Estimates, from a fitted model

Columns: ML-estimated bandgap [eV]; ML-estimated ΔH_f [eV/atom]; ML-estimated coefficient of thermal expansion [10⁻⁶/K]; ML-estimated characteristic Debye temperature [K]; ML-estimated volume per atom [Å³]
Na0.02Li0.98ClO4: 8.34 -0.65 42.8 339 12.4
Zn5Au3O9Cl: 2.17 -1.01 11.9 271 14.0
TmV2AsO8: 2.55 -2.58 5.9 458 12.3
Ti0.469Ge0.201Se2: 0.88 -0.75 16.7 205 24
Ce6Al2Si0.9Ge0.1S14: 2.40 -2.05 11.4 296 23
Bi0.97As0.03TaO4: 3.17 -2.33 6.3 328 13.6
CaNbBi2O6: 3.00 -2.25 9.1 321 14.2
LiF2 [Pbca]: 3.82 -1.99 28.6 419 9.9
Ir0.67SeO: 1.08 -0.60 8.7 290 14.8
CaInCuS3: 2.32 -1.21 13.4 274 21
Rb2Cd2Si3HgSe10: 2.41 -0.78 15.4 166 28
CsPbI1.61Br1.39: 2.09 -1.23 32.0 110 42
strontium thioaluminate: 4.96 -1.74 12.3 337 23
TmH3(ZrO2)3: 3.93 -2.85 8.5 475 11.3
Na2ZrTeO6: 3.64 -2.32 10.3 577 11.9
Cs2Dy2Sb2Se9: 1.49 -1.13 19.7 156 31
PrMo2O9: 2.93 -2.32 9.7 300 15.5
K3GeSe3: 2.54 -1.18 27.5 186 31
LiAl0.25Ir0.75B14: 1.90 -0.20 6.5 889 8.1
Bi3BMoO9: 2.69 -1.77 10.9 278 13.7
SmCu3Li4O12: 0.96 -1.36 17.5 518 9.9
Rb3Re2Cl3O16: 3.63 -0.88 43.0 191 16.8
Pr2As5O9F3: 4.02 -2.35 19.0 294 15.3
Ca2DyGaTe5: 1.14 -1.36 13.8 190 31